A fitted model's guesses.

[ML-r²SCAN with HSE06 band edges] Li2MgBr4 (Cmmm), Cu atom occupying a Mg lattice site (CuMg) (remark: further charges may be stable): (0/-1) acceptor level above the valence band = 2.73 eV
[ML-r²SCAN with HSE06 band edges] silicon (Si) (Cmcm), substitutional Sc atom (ScSi) (remark: further charges may be stable): (0/-1) acceptor level above the valence band = 0.27 eV